Estimates for ideal, clean interfaces

## trigonal Ti3O(10-11) on top of cubic Co(111)
ML-predicted r²SCAN+rVV10 results
ideal work of separation: 4.09 J m⁻²

## orthorhombic PdGe(111) on top of cubic NiAl(110)
ML-predicted r²SCAN+rVV10 results
ideal work of separation: 2.35 J m⁻²

## P4/nmm InBi(001) on I-42m Cu2ZnGeSe4(001)
ML-predicted r²SCAN+rVV10 results
remark: this method failed a lab check: work of separation
ideal work of separation: 0.38 J m⁻²

## Pa-3 PdAs2(111) on P63/mmc Ti(0001)
ML-predicted r²SCAN+rVV10 results
ideal work of separation: 3.87 J m⁻²

## cubic MgAu(111) on top of tetragonal LaCuOSe(101)
ML-predicted r²SCAN+rVV10 results
remark: this method failed a lab check: work of separation
ideal work of separation: 1.09 J m⁻²

## orthorhombic VB(010) on top of hexagonal LaSeF(10-10)
ML-predicted r²SCAN+rVV10 results
remark: this method failed a lab check: work of separation
ideal work of separation: 0.9 J m⁻²

## Ir(111) on Ga-ended Ti2GaC(0001) (211 MAX structure)
ML-predicted r²SCAN+rVV10 results
remark: this method has passed no lab check, and failed one on pairs that react
ideal work of separation: 4.38 J m⁻²

## cubic Fe(110) on top of cubic Rb2PbCl6(110)
ML-predicted r²SCAN+rVV10 results
remark: this method failed a lab check: work of separation
ideal work of separation: 1.6 J m⁻²

## Fe(110) bonded to V-terminated 211 MAX-type V2AlC(0001)
ML-predicted r²SCAN+rVV10 results
remark: this method has passed no lab check, and failed one on pairs that react
ideal work of separation: 5.37 J m⁻²

## tetragonal NbAs(101) on top of cubic TaN(100)
ML-predicted r²SCAN+rVV10 results
ideal work of separation: 2.34 J m⁻²

## tetragonal CuMnAs(100) on top of hexagonal Ru7B3(0001)
ML-predicted r²SCAN+rVV10 results
ideal work of separation: 4.07 J m⁻²

## cubic Nb3Au(110) on top of cubic Lu2O3(110)
ML-predicted r²SCAN+rVV10 results
remark: this method failed a lab check: work of separation
ideal work of separation: 2.33 J m⁻²

## cubic Co2FeAl(100) on top of cubic TaIr3(111)
ML-predicted r²SCAN+rVV10 results
ideal work of separation: 4.7 J m⁻²

## rhombohedral Y2C(10-14) on top of orthorhombic Sr2SnS4(100)
ML-predicted r²SCAN+rVV10 results
remark: this method failed a lab check: work of separation
ideal work of separation: 2.44 J m⁻²

## orthorhombic Ca2Si(011) on top of orthorhombic Sc2S3(001)
ML-predicted r²SCAN+rVV10 results
ideal work of separation: 1.73 J m⁻²

## Pt(001) bonded to α-MoB-type WB(112)
ML-predicted r²SCAN+rVV10 results
remark: this method has passed no lab check, and failed one on pairs that react
ideal work of separation: 4.62 J m⁻²

## tetragonal Ta2B(211) on top of cubic Mg3NF3(100)
ML-predicted r²SCAN+rVV10 results
remark: this method failed a lab check: work of separation
ideal work of separation: 1.5 J m⁻²

## Im-3m Li(110) on I4/m Nb5Te4(110)
ML-predicted r²SCAN+rVV10 results
ideal work of separation: 1.18 J m⁻²

## Pm-3n V3Ge(100) on Pm-3n Nb3Au(100)
ML-predicted r²SCAN+rVV10 results
ideal work of separation: 4.11 J m⁻²

## tetragonal Ti5Si4(101) on top of tetragonal InGaSb2(100) [zincblende (110)]
ML-predicted r²SCAN+rVV10 results
remark: this method failed a lab check: work of separation
ideal work of separation: 1.96 J m⁻²

## hexagonal Ti5Si3(10-10) on top of orthorhombic Gd3NbO7(010)
ML-predicted r²SCAN+rVV10 results
remark: this method failed a lab check: work of separation
ideal work of separation: 1.61 J m⁻²

## tetragonal NbP(001) on top of orthorhombic SrSn(010)
ML-predicted r²SCAN+rVV10 results
ideal work of separation: 1.71 J m⁻²

## hexagonal LaGa2(10-12) on top of orthorhombic Cu3Sn(001)
ML-predicted r²SCAN+rVV10 results
ideal work of separation: 1.98 J m⁻²

## P63/mmc V2AlC(0001) on Fm-3m Cs2PtCl6(100)
ML-predicted r²SCAN+rVV10 results
remark: this method failed a lab check: work of separation
ideal work of separation: 0.66 J m⁻²